Estimates for ideal, clean interfaces

At the estimated r²SCAN+rVV10 level, Pm-3m YPd3(110) on Fd-3m ZnGa2O4(110) (remark: this method failed a lab check: work of separation) shows a work per unit area to separate the interface into two free surfaces of 2.3 J m-2. According to estimated r²SCAN+rVV10, rhombohedral CuRhO2 (01-12) with a hexagonal ZrTe (10-10) overlayer (remark: this method failed a lab check: work of separation) has a work per unit area to separate the interface into two free surfaces of 0.8 J m-2. At the estimated r²SCAN+rVV10 level, tetragonal NbGa3 (001) with a hexagonal MnAs (10-10) overlayer shows a work per unit area to separate the interface into two free surfaces of 2.1 J m-2. At the estimated r²SCAN+rVV10 level, orthorhombic FeB (001) with an orthorhombic RuB2 (100) overlayer shows a work per unit area to separate the interface into two free surfaces of 3.4 J m-2. At the estimated r²SCAN+rVV10 level, tetragonal InGaAs2 (112) [zincblende (110)] with a tetragonal CuInSe2 (110) overlayer shows a work per unit area to separate the interface into two free surfaces of 1.3 J m-2. According to estimated r²SCAN+rVV10, cubic NaCl (100) with a hexagonal PtSb (10-10) overlayer (remark: this method failed a lab check: work of separation) has a work per unit area to separate the interface into two free surfaces of 0.2 J m-2. According to estimated r²SCAN+rVV10, cubic MgPd (100) with a hexagonal Mg (10-10) overlayer has a work per unit area to separate the interface into two free surfaces of 3 J m-2. According to estimated r²SCAN+rVV10, tetragonal NbP (001) with an orthorhombic ScSi (111) overlayer has a work per unit area to separate the interface into two free surfaces of 3.5 J m-2. At the estimated r²SCAN+rVV10 level, P63/mmc MoTe2(0001) on I-42d AgInTe2(110) shows a work per unit area to separate the interface into two free surfaces of 0.2 J m-2. According to estimated r²SCAN+rVV10, W (110) bonded to Mo2N (101) (remark: this method has passed no lab check, and failed one on pairs that react) has a reversible work per unit area to separate the interface into two free surfaces of 4.7 J m-2. According to estimated r²SCAN+rVV10, cubic Ag2MoO4 (110) with a hexagonal NiSb (10-11) overlayer (remark: this method failed a lab check: work of separation) has a work per unit area to separate the interface into two free surfaces of 1.4 J m-2. At the estimated r²SCAN+rVV10 level, rhombohedral MgPdF6 (11-20) with a monoclinic HfS3 (001) overlayer shows a work per unit area to separate the interface into two free surfaces of 0.3 J m-2. At the estimated r²SCAN+rVV10 level, hexagonal Sc2O2S (0001) with a hexagonal SrPd5 (0001) overlayer (remark: this method failed a lab check: work of separation) shows a work per unit area to separate the interface into two free surfaces of 1.1 J m-2. At the estimated r²SCAN+rVV10 level, tetragonal SrZnF4 (112) with a hexagonal CaIn2P2 (0001) overlayer shows a work per unit area to separate the interface into two free surfaces of 1 J m-2. According to estimated r²SCAN+rVV10, tetragonal LaCuOS (102) with a cubic ZrRh3 (110) overlayer (remark: this method failed a lab check: work of separation) has a work per unit area to separate the interface into two free surfaces of 2 J m-2. At the estimated r²SCAN+rVV10 level, Fm-3m MgS(100) on Fm-3m ScN(100) shows a work per unit area to separate the interface into two free surfaces of 0.5 J m-2. According to estimated r²SCAN+rVV10, cubic CaF2 (111) with a cubic HfIr3 (100) overlayer (remark: this method failed a lab check: work of separation) has a work per unit area to separate the interface into two free surfaces of 0.8 J m-2. According to estimated r²SCAN+rVV10, P63/mmc Nb4AlC3(0001) on P6/mmm ZrB2(10-11) has a work per unit area to separate the interface into two free surfaces of 4.2 J m-2. At the estimated r²SCAN+rVV10 level, Fm-3m Au(100) on Pnma GeSe(100) (remark: this method failed a lab check: work of separation) shows a work per unit area to separate the interface into two free surfaces of 1.1 J m-2. According to estimated r²SCAN+rVV10, trigonal Mg3Sb2 (0001) with a tetragonal AlGaAs2 (001) [zincblende (100)] overlayer has a work per unit area to separate the interface into two free surfaces of 1.1 J m-2. According to estimated r²SCAN+rVV10, cubic Co2MnSi (110) with a cubic Mo (111) overlayer has a work per unit area to separate the interface into two free surfaces of 4.1 J m-2. At the estimated r²SCAN+rVV10 level, tetragonal Sr4As2O (001) with a HfO2 (100) (Pca21) overlayer shows a work per unit area to separate the interface into two free surfaces of 1.4 J m-2. At the estimated r²SCAN+rVV10 level, cubic Cu (100) with a cubic Ni3Si (110) overlayer shows a work per unit area to separate the interface into two free surfaces of 4.2 J m-2. At the estimated r²SCAN+rVV10 level, tetragonal Zr3GeO8 (001) with a cubic Nb3Al2C (100) overlayer (remark: this method failed a lab check: work of separation) shows a work per unit area to separate the interface into two free surfaces of 2.1 J m-2. At the estimated r²SCAN+rVV10 level, orthorhombic ZrGe (010) with a cubic ErMg (110) overlayer shows a work per unit area to separate the interface into two free surfaces of 2.4 J m-2. According to estimated r²SCAN+rVV10, trigonal BeF2 (10-11) with a monoclinic ZrTe3 (001) overlayer (remark: this method failed a lab check: work of separation) has a work per unit area to separate the interface into two free surfaces of 0.2 J m-2. According to estimated r²SCAN+rVV10, orthorhombic Ga (001) with a hexagonal Hf5Ge3 (10-11) overlayer has a work per unit area to separate the interface into two free surfaces of 2.6 J m-2. According to estimated r²SCAN+rVV10, SiO2 (101) (I-42d) with a monoclinic TaAs2 (10-1) overlayer (remark: this method failed a lab check: work of separation) has a work per unit area to separate the interface into two free surfaces of 1.5 J m-2. According to estimated r²SCAN+rVV10, cubic LaRu2 (100) with a cubic K (111) overlayer has a work per unit area to separate the interface into two free surfaces of 1 J m-2. According to estimated r²SCAN+rVV10, cubic FeS2 (100) with a tetragonal Zr3Si (100) overlayer (remark: this method failed a lab check: work of separation) has a work per unit area to separate the interface into two free surfaces of 3.3 J m-2. At the estimated r²SCAN+rVV10 level, tetragonal Hf2Si (001) with a hexagonal Hf (0001) overlayer shows a work per unit area to separate the interface into two free surfaces of 3.7 J m-2. At the estimated r²SCAN+rVV10 level, I4/mcm Ni2B(101) on P63/mmc Ho(0001) shows a work per unit area to separate the interface into two free surfaces of 4.2 J m-2.